# Learned estimates of DFT results (not first-principles results)

compound, method, remark, result
"glassy Ge–As–Se–S (30 at.% Ge, 29 at.% As, 9 at.% Se and 32 at.% S)", ML-r2SCAN+D3, a learned potential made the glass, predicted gap without tail states 1.56 eV
glassy SiYOx (Si:Y = 96:4), ML-r²SCAN, a learned potential made the glass, predicted bandgap with tail states 5.22 eV
amorphous Sb81Mg19 oxide, ML-r²SCAN, a learned potential made the glass, predicted bandgap with tail states 2.49 eV
"glassy Ge–As–Se (26 at.% Ge, 15 at.% As and 59 at.% Se)", ML-r2SCAN+D3, a learned potential made the glass, predicted gap without tail states 1.64 eV
amorphous As30Si26S36Se8, ML-HSE06, a learned potential made the glass, predicted gap without tail states 2.65 eV
glassy Al₀.₃₅Si₀.₃₄La₀.₂₆Sc₀.₀₅Ox, ML-HSE06, a learned potential made the glass, predicted bandgap with tail states 5.61 eV
glassy strontium silicon aluminum titanium oxynitride (Sr₀.₄₂Si₀.₃₂Al₀.₁₈Ti₀.₀₈O₁.₀₁₁N₀.₃₁₉), ML-r²SCAN, a learned potential made the glass, predicted bandgap with tail states 2.87 eV
glassy SiAlScOx (Si:Al:Sc = 88:7:5), ML-HSE06, a learned potential made the glass, predicted bandgap with tail states 6.13 eV
glassy lanthanum tantalum magnesium oxynitride (La₀.₈₃Ta₀.₁₃Mg₀.₀₄O₀.₈₂₂N₀.₅₂₅), ML-HSE06, a learned potential made the glass, predicted bandgap with tail states 3.19 eV
"glassy Mg–Se–S (7 at.% Mg, 65 at.% Se and 28 at.% S)", ML-r2SCAN+D3, a learned potential made the glass, predicted gap without tail states 1.73 eV
"glassy Ge–As–Te–Se (13 at.% Ge, 49 at.% As, 25 at.% Te and 13 at.% Se)", ML-HSE06, a learned potential made the glass, predicted gap without tail states 1.57 eV
"glassy Ge–Si–Se (7 at.% Ge, 13 at.% Si and 80 at.% Se)", ML-HSE06, a learned potential made the glass, predicted gap without tail states 2.47 eV
glassy germanium scandium tantalum oxynitride (Ge₀.₇₃Sc₀.₁₇Ta₀.₁O₁.₄₇₈N₀.₃₂₄), ML-HSE06, a learned potential made the glass, predicted bandgap with tail states 3.90 eV
glassy silicon barium magnesium oxynitride (Si₀.₄₉Ba₀.₃₅Mg₀.₁₆O₁.₂₁₇N₀.₁₈₂), ML-r²SCAN, a learned potential made the glass, predicted bandgap with tail states 3.33 eV
glassy SiYOx (Si:Y = 93:7), ML-HSE06, a learned potential made the glass, predicted bandgap with tail states 6.26 eV
"glassy Ge–As–Te–Se (6 at.% Ge, 24 at.% As, 63 at.% Te and 7 at.% Se)", ML-HSE06, a learned potential made the glass, predicted gap without tail states 1.36 eV
"glassy Ga–As–Te–S (38 at.% Ga, 23 at.% As, 35 at.% Te and 4 at.% S)", ML-HSE06, a learned potential made the glass, predicted gap without tail states 1.80 eV
"glassy Si–Te–S (28 at.% Si, 18 at.% Te and 54 at.% S)", ML-HSE06, a learned potential made the glass, predicted gap without tail states 2.68 eV
"glassy Ge–Si–As–S (24 at.% Ge, 6 at.% Si, 25 at.% As and 45 at.% S)", ML-r2SCAN+D3, a learned potential made the glass, predicted gap without tail states 1.76 eV
"glassy Si–As–Sb–Se–S (13 at.% Si, 10 at.% As, 24 at.% Sb, 5 at.% Se and 48 at.% S)", ML-r2SCAN+D3, a learned potential made the glass, predicted gap without tail states 1.90 eV
amorphous Y41Si40Al19 oxynitride with 15% N, ML-r²SCAN, a learned potential made the glass, predicted bandgap with tail states 3.79 eV
amorphous Ge16Si14S68Te2, ML-r2SCAN+D3, a learned potential made the glass, predicted gap without tail states 2.41 eV
amorphous Co23Se77, ML-r2SCAN+D3, a learned potential made the glass, predicted gap without tail states 1.46 eV
amorphous Al66Si34 oxynitride with 5% N, ML-r²SCAN, a learned potential made the glass, predicted bandgap with tail states 3.90 eV